Estimates for ideal, clean interfaces

monoclinic Pb2O3(100)/cubic CdTe(110) stack by ML-estimated r²SCAN+rVV10 => work of separation 0.49 J/m²
tetragonal Nb3B2(111)/trigonal Hf2N2S(01-11) stack by ML-estimated r²SCAN+rVV10 (remark: this method failed a lab check: work of separation) => work of separation 2.68 J/m²
cubic MgAg(110)/orthorhombic Zr3AlN(010) stack by ML-estimated r²SCAN+rVV10 => work of separation 2.8 J/m²
NaCl-type NdTe(100)/cubic LaRu2(111) stack by ML-estimated r²SCAN+rVV10 => work of separation 1.86 J/m²
cubic ZnS(110)/cubic AlP(100) stack by ML-estimated r²SCAN+rVV10 => work of separation 0.93 J/m²
I-42d CuPN2(100) on F-43m AlSb(111)B by ML-estimated r²SCAN+rVV10 => work of separation 2.28 J/m²
Im-3m Li(110) on F-43m Li2AgSb(100) by ML-estimated r²SCAN+rVV10 (remark: this method failed a lab check: work of separation) => work of separation 1.22 J/m²
delafossite PtCoO2(01-12)/orthorhombic Pd7Se4(010) stack by ML-estimated r²SCAN+rVV10 => work of separation 1.56 J/m²